Approximate values: calculated results with some random noise added.

Entry for a C_O-Ta_Hf pair in polar orthorhombic HfO2 (#29): approximate DFT-HSE06 metastable E(2+/+) - E_VBM = 2.9 eV.
For the rhombohedral indium monoselenide (0001)/cubic aluminum arsenide (111)A heterointerface, the approximate r²SCAN+rVV10 with HSE06 band edges valence band offset ΔEv (positive if lower in AlAs) is about -1.0 eV.
The change in electron Schottky barrier height that approximate HSE06 (VASP, unrelaxed, k points: 2, spin orbit: False) assigns to interstitial B in the amorphous film of an a-Hf0.50Si0.50/Si contact (site 2, 3 Hf and 5 Si neighbors, sample 3) is -0.03 eV.
The short answer is that the approximate DFT-HSE06 E(+/0) - E_VBM for N on O's site next to interstitial H in α-Al2O3 (R-3c) is 1.09 eV.
For reference, the approximate DFT-r2SCAN substitutional impurity energy in the third atomic plane of silicon, referenced to the principal interface site for As_Ge or As_Si at the Si0.75Ge0.25/Si(001) interface (impurity sheet density 1.69×10¹⁴ cm⁻²) (remark: the alloy is an ordered stand-in) is about 0.0 eV.
Property: migration energy barrier Em parallel to the (0 0 1) plane; system: Zn_i diffusion in bulk 2H-WSe2 (#194, neutral); approximate DFT-r2SCAN value: about 1.6 eV.
The approximate DFT-r2SCAN data give the segregation energy E_seg from the GaAs interior for substitutional N on the As or P site at the In0.5Ga0.5P/GaAs(001) heterointerface (impurity sheet density 0.78×10¹⁴ cm⁻²) as -0.2 eV.
In the case of a Mg_Zn-V_O pair in B4 ZnO, the metastable E(+/0) - E_VBM from approximate DFT-HSE06 is about 1.4 eV.
Approximate r²SCAN+rVV10 with HSE06 band edges puts the conduction band offset ΔEc (positive if lower in In2Se3-oct) for a vertical hafnium disulfide/In2Se3-oct heterostructure of monolayers at about 0.60 eV.
